# Machine-learning estimates (not simulated directly)

We ran ML-r2SCAN+rVV10 on BiH9C10Br in #187 and found that its n-type DOS effective mass is 2.37 mₑ.
We ran ML-r2SCAN+rVV10 with HSE06 band edges on the LiCoO2 (10-14)/hexagonal MoS2 (0001) interface and found that its conduction-band edge of LiCoO2 above that of MoS2 is 1.99 eV.
When As2S3 in #12 is calculated with ML-hybrid DFT (HSE06), the estimated smallest same-k valence-to-conduction gap with SOC is 1.56 eV.
We ran ML-r2SCAN+U shifted to the HSE06 gap on AgSc(TeO4)2 in I-4m2 and found that its long-wavelength refractive index is 2.04.
When CrGeOS in #160 is calculated with ML-r2SCAN+rVV10, the maximum local spin magnetic moment μ_spin within a sphere is 2.34 μ_B.
When Ba4Y2Cu7O15 in Cmmm is calculated with ML-DFT (r2SCAN), the universal anisotropy factor AU is 0.93.
We ran ML-r2SCAN+rVV10 on Sn(TaF6)2 in #2 and found that its C44 is 13.9 GPa.
We ran ML-r2SCAN+rVV10 on the Cr (110)/OsB2 (210) interface (remark: this method failed a lab check) and found that its wetting angle θ is 70 degrees.
When Ti4TaRu in C2/m is calculated with ML-DFT (r2SCAN), the logarithmic derivative of the magnetic moment with respect to volume is 6.57.
We ran ML-DFT (r2SCAN) on CsInMo2O8 in #13 and found that its universal anisotropy factor AU is 1.75.
When Ba4Ti3Nb2O15 in #34 is calculated with ML-r2SCAN shifted to the HSE06 gap, the theoretical maximum power conversion efficiency of a 0.5 μm thick solar cell from direct absorption is 0.1 %.
When La2Ir4Zn3Sn in #115 is calculated with ML-DFT (r2SCAN), the R(550 nm) is 57.5 %.
We ran ML-DFT (r2SCAN) on Ta3VRu2 in #123 and found that its cohesive energy per atom is 7.25 eV atom⁻¹.
We ran ML-r2SCAN+U+rVV10 on LiCd2O6 in #162 and found that its valence band DOS mass is 4.6 mₑ.
When Ge2Rh3AgSb4 in #115 is calculated with ML-DFT (r2SCAN), the ρ0λ along the best axis is 15.8 ×10⁻¹⁶ Ω m².
We ran ML-DFT (r2SCAN) on CuPtZn4 in C2/m and found that its unscreened Drude plasma energy is 7.77 eV.